These calculated values have been blurred a little, so none is exact

Compound & Space group & System & Theory & Remark & Result \\
\hline
BAs & F-43m & vacancy-mediated In diffusion, zinc-blende, on B's site, paired with a vacancy of B, charge -3 & approximate r2SCAN & The r2SCAN search in 216 sites also met a path whose top is at only about 3.4 eV & long-range migration barrier (in all three dimensions) 3.74 eV \\
monoclinic HfO2 & - & Li at an interstitial site paired with the Sr-on-Hf substitution at nearest-neighbour distance & approximate HSE06 & the host may rearrange around Sr_Hf–Li_i(+2); a lower state of Sr_Hf–Li_i(+2) may be missing; the host may rearrange around Sr_Hf(+2) & complex binding energy with E_F at the host's own trapped hole's level -0.21 eV \\
α-GaN & - & Mg on Ga's site next to interstitial F & approximate HSE06 & Mg_Ga–F_i can rearrange into a lower defect; F_i can rearrange into a lower defect & complex binding energy for total charge -2 0.26 eV \\
hafnon, HfSiO4 & - & S in interstitial configuration in charge state +2 & approximate HSE06 & - & hopping barrier for long-range diffusion (along [0 0 1]) 1.17 eV \\